Values estimated by a neural network for real and hypothetical materials (not simulated directly).

ML-r2SCAN gives GeO_x-inserted amorphous SiO2/HfO2 (remark: a learned potential made the glass; this method failed a lab check; the HfO2 is largely crystalline) a ΔVth of -0.060 V.
ML-r2SCAN gives the a-SiO2/a-HfO2 interface with Lu–Y oxide interlayer (cation ratio 75:25) (remark: a learned potential made the glass; this method failed a lab check; the HfO2 is largely crystalline) a ΔVth of -0.270 V.
ML-r2SCAN predicts that amorphous SiO2/HfO2 with an oxide layer of 75% Be and 25% In (remark: a learned potential made the glass; this method failed a lab check; the HfO2 is largely crystalline) has a ΔVth of 0.057 V.
ML-r2SCAN predicts that amorphous SiO2/HfO2 with an oxide layer of 75% Li and 25% Pb (remark: a learned potential made the glass; this method failed a lab check; the HfO2 is largely crystalline) has a ΔVth of -0.993 V.
ML-r2SCAN predicts that the a-SiO2/a-HfO2 interface with B–Be oxide interlayer (cation ratio 75:25) (remark: a learned potential made the glass; this method failed a lab check; the HfO2 is largely crystalline) has a ΔVth of -0.054 V.
ML-r2SCAN predicts that the a-SiO2/a-HfO2 interface with U–Ta oxide interlayer (cation ratio 75:25) (remark: a learned potential made the glass; this method failed a lab check; the HfO2 is largely crystalline) has a ΔVth of -0.260 V.
ML-r2SCAN predicts that amorphous SiO2/HfO2 with an oxide layer of 50% Cs and 50% Pa (remark: a learned potential made the glass; this method failed a lab check; the HfO2 is largely crystalline) has a ΔVth of -0.930 V.
ML-r2SCAN predicts that amorphous SiO2/HfO2 with an oxide layer of 50% B and 50% Ti (remark: a learned potential made the glass; this method failed a lab check; the HfO2 is largely crystalline) has a ΔVth of -0.112 V.
ML-r2SCAN predicts that the a-SiO2/a-HfO2 interface with Be–Li oxide interlayer (cation ratio 50:50) (remark: a learned potential made the glass; this method failed a lab check; the HfO2 is largely crystalline) has a ΔVth of -0.450 V.
ML-r2SCAN predicts that the a-SiO2/a-HfO2 interface with B–Ge oxide interlayer (cation ratio 50:50) (remark: a learned potential made the glass; this method failed a lab check; the HfO2 is largely crystalline) has a ΔVth of -0.146 V.
ML-r2SCAN predicts that the a-SiO2/a-HfO2 interface with Tb–V oxide interlayer (cation ratio 75:25) (remark: a learned potential made the glass; this method failed a lab check; the HfO2 is largely crystalline) has a ΔVth of -0.314 V.
ML-r2SCAN gives the a-SiO2/a-HfO2 interface with Li–Mg oxide interlayer (cation ratio 75:25) (remark: a learned potential made the glass; this method failed a lab check; the HfO2 is largely crystalline) a ΔVth of -0.750 V.
ML-r2SCAN gives the a-SiO2/a-HfO2 interface with Ba–P oxide interlayer (cation ratio 75:25) (remark: a learned potential made the glass; this method failed a lab check; the HfO2 is largely crystalline) a ΔVth of -1.179 V.
ML-r2SCAN gives amorphous SiO2/HfO2 with an oxide layer of 50% S and 50% Nb, at 10.9×10¹⁴ cations/cm² (remark: a learned potential made the glass; this method failed a lab check; the HfO2 is largely crystalline) a ΔVth of -0.521 V.
ML-r2SCAN predicts that the a-SiO2/a-HfO2 interface with Ge–Nd oxide interlayer (cation ratio 75:25) (remark: a learned potential made the glass; this method failed a lab check; the HfO2 is largely crystalline) has a ΔVth of -0.201 V.
ML-r2SCAN predicts that the a-SiO2/a-HfO2 interface with Mo–In oxide interlayer (cation ratio 75:25) (remark: a learned potential made the glass; this method failed a lab check; the HfO2 is largely crystalline) has a ΔVth of -0.233 V.
ML-r2SCAN predicts that an amorphous SiO2/HfO2 gate stack with 10.9×10¹⁴ cations/cm² in its 50% Ra–50% Zr oxide dipole layer (remark: a learned potential made the glass; this method failed a lab check; the HfO2 is largely crystalline) has a ΔVth of -0.739 V.
ML-r2SCAN predicts that the a-SiO2/a-HfO2 interface with Nd–La oxide interlayer (cation ratio 50:50) (remark: a learned potential made the glass; this method failed a lab check; the HfO2 is largely crystalline) has a ΔVth of -0.621 V.
ML-r2SCAN predicts that amorphous SiO2/HfO2 with an oxide layer of 50% In and 50% Mo (remark: a learned potential made the glass; this method failed a lab check; the HfO2 is largely crystalline) has a ΔVth of -0.205 V.
ML-r2SCAN predicts that the a-SiO2/a-HfO2 interface with Al–Yb oxide interlayer (cation ratio 50:50) (remark: a learned potential made the glass; this method failed a lab check; the HfO2 is largely crystalline) has a ΔVth of -0.084 V.
ML-r2SCAN predicts that the a-SiO2/a-HfO2 interface with Tc–Ce oxide interlayer (cation ratio 75:25) (remark: a learned potential made the glass; this method failed a lab check; the HfO2 is largely crystalline) has a ΔVth of -0.306 V.
ML-r2SCAN predicts that the a-SiO2/a-HfO2 interface with Li–Sr oxide interlayer (cation ratio 75:25) (remark: a learned potential made the glass; this method failed a lab check; the HfO2 is largely crystalline) has a ΔVth of -0.965 V.
ML-r2SCAN predicts that the a-SiO2/a-HfO2 interface with In–Y oxide interlayer (cation ratio 50:50) (remark: a learned potential made the glass; this method failed a lab check; the HfO2 is largely crystalline) has a ΔVth of -0.263 V.
ML-r2SCAN gives the a-SiO2/a-HfO2 interface with Mo–Dy oxide interlayer (cation ratio 75:25) (remark: a learned potential made the glass; this method failed a lab check; the HfO2 is largely crystalline) a ΔVth of -0.240 V.